These calculated values have been blurred a little, so none is exact.

The table lists the approximate HSE segregation energy (from the interior of Si) for Be in place of Ge or Si at the interface of Si0.5Ge0.5 on Si(110) (1.19×10¹⁴ per cm²) (remark: the alloy is an ordered stand-in) as about -0.57 eV.
For the migration barrier (in all three dimensions) of Br migration by the interstitial mechanism in SrTiO3 (I4/mcm, tetragonal, charge +1) (remark: The lowest form's or the saddle's largest moves, in the smaller cell and then in HSE06, add up to over 0.8 Å, so HSE06's value is less sure), approximate HSE yields about 1.13 eV.
The approximate HSE value of the migration barrier (along [1 0 0]) for vacancy-assisted diffusion of substitutional La on Ti sites in TiO₂ (I4₁/amd, anatase, q=-5) is about 2.38 eV.
For the In_Hf–Mg_Hf center in monoclinic HfO₂ (remark: the host may rearrange around In_Hf–Mg_Hf(+2); the host may rearrange around In_Hf–Mg_Hf(+1)), the approximate PBE0 transition level above valence band (+2/+1) is 0.31 eV.
Within the approximate HSE approximation, the binding energy (positive if they attract) (between neutral defects) for Zr on Hf's site next to interstitial H in HfO2 (Pca21) takes the value about -0.42 eV.
For the segregation energy (from the interior of Si) for Si₀.₅Ge₀.₅ on (111) Si with Sn substitution for either Ge or Si at the interface (0.65×10¹⁴/cm²) (remark: the alloy is an ordered stand-in), the approximate r²SCAN value is about 0.0 eV.
Going by approximate r²SCAN, the segregation energy (from the interior of GaAs) for the Cd-on-Al or Cd-on-Ga substitutional defect at the interface of Al₀.₂₅Ga₀.₇₅As on (001) GaAs (0.78×10¹⁴/cm²) should be 0.02 eV.
Property: lowest energy found relative to the nearest pair (charge -1, 4.47 Å apart); system: C on O's site next to Ta on Zr's site in monoclinic ZrO2 (P21/c); approximate r²SCAN value: about 0.89 eV.
What does approximate r²SCAN give for the migration barrier (in all three dimensions) of Sb migration by the interstitial mechanism in SiC (F-43m, 3C, charge +3) (remark: r2SCAN's barrier changed by -0.59 eV from the smaller supercell to the larger, so it may not be converged in the cell's size; In r2SCAN a form with the displaced host atom further from the guest, or the host further rearranged, lies up to 0.5 eV below the lowest compact form)? about 3.13 eV.
In this work, the electron barrier from the lower sheet into the upper for monolayer WTe₂ stacked on monolayer PdSe₂ at the approximate r2SCAN+rVV10 with HSE06 band edges level is about -0.21 eV.
Result for Si₀.₇₅Ge₀.₂₅ on (001) Si with Be substitution for either Ge or Si at the interface (0.84×10¹⁴/cm²) (remark: the alloy is an ordered stand-in), approximate r²SCAN level, segregation energy (from the interior of Si): about -0.33 eV.
For reference, the approximate r2SCAN with HSE06 band edges hole barrier for ScGa₃/GaN (101̄0) (remark: this method failed its lab check) is 2.7 eV.
Based on approximate r2SCAN+rVV10 with HSE06 band edges, the hole barrier from the lower sheet into the upper for monolayer BN stacked on monolayer CaFI (remark: this method failed a lab check: barrier for holes) is estimated at -0.29 eV.
In approximate HSE06 with spin–orbit coupling, the electron barrier from the first layer into the second associated with the interface of InₓAl₁₋ₓP (x = 0.75) with AlₓGa₁₋ₓAs (x = 0.375) on GaAs(001) is about -0.04 eV.
The migration barrier (in all three dimensions) that approximate HSE assigns to Pd migration by the interstitial mechanism in Ge (Fd-3m, diamond-cubic, charge 0) is about 0.47 eV.
